To the reader: each result here is what a machine-learned model estimates the named functional would give, not a calculation or measurement. Some random noise has been added.

As for B on Ge's site next to Ta on Ge's site in zinc-blende SiGe (F-43m, an ordered alloy), the pairing energy (positive if bound) for neutral pair from neutral constituents with surrogate HSE06 comes out at 0.9 eV.
Note on Fe at the Si position neighboring Pd at the Si position in zinc blende Si$_{0.5}$Ge$_{0.5}$ (an ordered alloy): binding energy (positive if they attract) (between neutral defects) with surrogate HSE06 is about 0.32 eV.
We report the surrogate HSE06 binding energy E_b (neutral pair from neutral constituents, isolated defects minus complex) for Se on Si's site next to interstitial Co in diamond cubic Si (Fd-3m) as 0.7 eV.
The predicted interstitial-to-cluster binding energy for the complex formed when an interstitial sodium atom joins a single Mg4V defect in diamond-cubic Ge (Fd-3m) (remark: all defects neutral), using surrogate HSE06, is 1.4 eV.
At the surrogate HSE06 level, the binding energy (positive if they attract) (between neutral defects) for In on Si's site next to interstitial N in diamond cubic Si (Fd-3m) is 1.0 eV.
Modelling a pair made of substitutional Al and the O interstitial (Al_Ge–O_i) in Ge with surrogate HSE06, one finds that the binding energy of the complex (neutral defects, positive = bound) is 1.04 eV.
Going by surrogate HSE06, the interstitial detachment energy (cost of moving the added interstitial far from the cluster, all species neutral) for the complex formed when one zirconium atom in an interstitial position joins a vacancy with three S on neighbouring lattice sites in diamond cubic Si (Fd-3m) should be about 2.5 eV.
Within surrogate HSE06, the E_bind (neutral defects, energy released on pairing) for the sodium-sulfur pair (Na_Si–S_Ge) in zinc-blende Si0.5Ge0.5 (F-43m, modeled as an ordered alloy) comes to 3.0 eV.
